Machine-learning estimates, not calculations

Formula, Functional, Remark, Work of separation W_sep [J m⁻²]
Hf3AlN(021)/CrB(010) interface, ML-r2SCAN+rVV10, -, 5.28
Amm2 KNbO3(010) on Pna21 BiInO3(010), ML-r2SCAN+rVV10, -, 1.96
P63/mmc TaS2(0001) on P-3m1 ZrSe2(0001), ML-r2SCAN+rVV10, this method failed a lab check: work of separation, 0.29
Rh(111) on C(111) (diamond structure), ML-r2SCAN+rVV10, this method failed its lab check, 2.71
Al(110)/hexagonal C(0001) interface, ML-r2SCAN+rVV10, -, 0.27
CoPt(001)/Nb5Se4(110) interface, ML-r2SCAN+rVV10, -, 2.56
Fm-3m SnTe(110) on Fd-3m Ge(110), ML-r2SCAN+rVV10, -, 0.85
Pt6Si5(001)/SrSn(001) interface, ML-r2SCAN+rVV10, -, 2.04
Pt3Sn(111)/Ta3N5(110) interface, ML-r2SCAN+rVV10, this method failed its lab check, 1.57
Ta4N5(001)/HgCdTe2(001) [zincblende (100)] interface, ML-r2SCAN+rVV10, this method failed a lab check: work of separation, 1.05
Co2FeAl(111)/Rb2HgO2(001) interface, ML-r2SCAN+rVV10, this method failed a lab check: work of separation, 0.24
TiSi2(021) [Cmcm]/ZrW2(110) interface, ML-r2SCAN+rVV10, -, 4.67
NiB(010)/LiPd(10-10) interface, ML-r2SCAN+rVV10, -, 2.98
Ni3P(101)/RuGa2(010) interface, ML-r2SCAN+rVV10, this method failed a lab check: work of separation, 3.29
ThRh3(111)/CuAu3(111) interface, ML-r2SCAN+rVV10, -, 3.19
MgB2(10-11)/Ni3Si(111) interface, ML-r2SCAN+rVV10, -, 3.61